tetragonal Pa₅Al₃Ga₂Ge₆C₄ [P4̄m2, #115] was studied in ML-r2SCAN, where its electrical resistivity at 300 K equals 49 micro-ohm cm.

Within ML-PBEsol+SOC, hexagonal GeNb₄Se₈ [P6₃/mmc, #194] is found to have an electrical resistivity at 300 K of 129 micro-ohm cm.

Ta2Sc2C3 [R-3m] was studied in ML-r2SCAN, where its electrical resistivity at 300 K equals 25 micro-ohm cm.

Within ML-r2SCAN, trigonal Pt-Ni compound Pt₂Ni₃ [P3̄m1, #164] is found to have an electrical resistivity at 300 K of 5 micro-ohm cm.